# Learned estimates of DFT results for real and hypothetical materials

ML-DFT (r2SCAN) run on Mo2RhIr (Pmm2), (111) surface finished: surface energy γ = 2.94 J/m^2
ML-DFT (r2SCAN) run on tetragonal Hg2SiSe4(0 0 1) surface (I-42m) finished: surface energy γ = 0.17 J/m^2
ML-DFT (r2SCAN) run on monoclinic Zn5TeSe3S(1 0 -1) surface (P21) finished: surface energy γ = 0.36 J/m^2
ML-DFT (r2SCAN) run on tetragonal Ru3Ni(1 1 2) surface (I4/mmm) finished: surface energy γ = 2.43 J/m^2
ML-r²SCAN+rVV10 run on rhombohedral PbRb4I6(01-15) surface (R-3c) finished: surface energy γ = 0.22 J/m^2
ML-DFT (r2SCAN) run on tetragonal Pd2YAs2(1 1 2) surface (P4/nmm) finished: surface energy γ = 0.75 J/m^2
ML-DFT (r2SCAN) run on monoclinic Ga2TlRbTe3(3 1 1) surface (C2/m) finished: surface energy γ = 0.22 J/m^2
ML-r²SCAN+rVV10 run on triclinic SbSe2Cl6(0 1 -1) surface (P-1) finished: surface energy γ = 0.12 J/m^2